Estimates for ideal, clean interfaces

ML-estimated r2SCAN+rVV10 gives the Nb2C(100)/trigonal Pr2O3(0001) interface (remark: this method failed a lab check: work of separation) a work of separation (WoS) of 1.85 J/m2.
ML-estimated r2SCAN+rVV10 predicts that the V(110)/hexagonal BN(0001) interface (remark: this method failed a lab check: work of separation) has a work of separation (WoS) of 0.75 J/m2.
ML-estimated r2SCAN+rVV10 predicts that the ThRh3(111)/TeO2(100) interface (remark: this method failed a lab check: work of separation) has a work of separation (WoS) of 2.49 J/m2.
ML-estimated r2SCAN+rVV10 gives the Tl(0001)/HfN(110) interface (remark: this method has passed no lab check, and failed one on pairs that react) an interfacial cleavage energy of 1.95 J/m2.
ML-estimated r2SCAN+rVV10 gives the MnPt(101)/Hf(0001) interface a work of separation (WoS) of 4.28 J/m2.
ML-estimated r2SCAN+rVV10 predicts that Pnma PdSi(011) on P63/mmc Ru(0001) has a work of separation (WoS) of 3.68 J/m2.
ML-estimated r2SCAN+rVV10 gives the WN(0001)/Nb3Sn(111) interface a work of separation (WoS) of 5.26 J/m2.
ML-estimated r2SCAN+rVV10 gives the Ir3Ge7(110)/TmNiSb(110) interface (remark: this method failed a lab check: work of separation) a work of separation (WoS) of 2.42 J/m2.
ML-estimated r2SCAN+rVV10 gives the Ag(111)/ScPO4(100) interface (remark: this method failed a lab check: a work of adhesion's change between two substrates) an interfacial cleavage energy of 0.56 J/m2.
ML-estimated r2SCAN+rVV10 gives the VNi3(101)/TlErS2(0001) interface (remark: this method failed a lab check: work of separation) a work of separation (WoS) of 1.44 J/m2.
ML-estimated r2SCAN+rVV10 gives the Mg(0001)/HfW2(111) interface a work of separation (WoS) of 3.66 J/m2.
ML-estimated r2SCAN+rVV10 predicts that Fm-3m La(100) on P-3m1 HfS2(0001) (remark: this method failed a lab check: work of separation) has a work of separation (WoS) of 2.01 J/m2.
ML-estimated r2SCAN+rVV10 gives the LaSeF(10-10)/MgGeAs2(001) interface a work of separation (WoS) of 0.79 J/m2.
ML-estimated r2SCAN+rVV10 predicts that Pm-3m ZrRu(100) on I41/a CaZnF4(001) (remark: this method failed a lab check: work of separation) has a work of separation (WoS) of 2.48 J/m2.
ML-estimated r2SCAN+rVV10 predicts that the K3OI(100)/B6O(01-12) interface has a work of separation (WoS) of 2.41 J/m2.
ML-estimated r2SCAN+rVV10 predicts that Pm-3m ZrIr3(111) on P63/mmc Zr(0001) has a work of separation (WoS) of 5.16 J/m2.
ML-estimated r2SCAN+rVV10 predicts that the TiAl3(112)/ZnGeN2(010) interface (remark: this method failed a lab check: work of separation) has a work of separation (WoS) of 2.78 J/m2.
ML-estimated r2SCAN+rVV10 predicts that the Co2Si(101)/Rh2O3(010) interface (remark: this method failed a lab check: work of separation) has a work of separation (WoS) of 3.4 J/m2.
ML-estimated r2SCAN+rVV10 predicts that Cmcm FeAl6(100) on P42/mnm MgF2(110) (remark: this method failed a lab check: work of separation) has a work of separation (WoS) of 0.72 J/m2.
ML-estimated r2SCAN+rVV10 gives the Co(0001)/MoO2(−101) interface (remark: this method has passed no lab check, and failed one on pairs that react) an interfacial cleavage energy of 1.96 J/m2.
ML-estimated r2SCAN+rVV10 predicts that the Al(110)/BaPbO3(100) interface (remark: this method failed a lab check: work of separation) has a work of separation (WoS) of 4.13 J/m2.
ML-estimated r2SCAN+rVV10 gives the ScNi2(100)/NbIr(101) interface a work of separation (WoS) of 4.21 J/m2.
ML-estimated r2SCAN+rVV10 gives the Co2FeAl(110)/Sb2AsS2(20-1) interface (remark: this method failed a lab check: work of separation) a work of separation (WoS) of 1.63 J/m2.
ML-estimated r2SCAN+rVV10 predicts that Pm-3m PdCu3(110) on F-43m InP(110) (remark: this method failed a lab check: work of separation) has a work of separation (WoS) of 2.05 J/m2.
ML-estimated r2SCAN+rVV10 gives the Ta5Si3(110)/Pt(111) interface a work of separation (WoS) of 5.6 J/m2.
ML-estimated r2SCAN+rVV10 gives the NdCd(111)/PbTe(111) interface (remark: this method failed a lab check: work of separation) a work of separation (WoS) of 1.71 J/m2.
ML-estimated r2SCAN+rVV10 predicts that the SrPd2(110)/TiRe(100) interface has a work of separation (WoS) of 3.61 J/m2.
ML-estimated r2SCAN+rVV10 gives the CuZn(110)/Sc-terminated ScB2(11−21) interface (remark: this method has passed no lab check, and failed one on pairs that react) an interfacial cleavage energy of 2.09 J/m2.
ML-estimated r2SCAN+rVV10 gives the TiO2(100) (P42/mnm)/K2O(111) interface a work of separation (WoS) of 0.5 J/m2.
ML-estimated r2SCAN+rVV10 predicts that Fd-3m HfW2(100) on I4/mmm NbGa3(001) has a work of separation (WoS) of 4.88 J/m2.
ML-estimated r2SCAN+rVV10 gives the KH(110)/SnO(001) interface a work of separation (WoS) of 0.22 J/m2.
ML-estimated r2SCAN+rVV10 gives the TaB2(0001)/InSe(0001) (P-6m2) interface (remark: this method failed a lab check: work of separation) a work of separation (WoS) of 1.83 J/m2.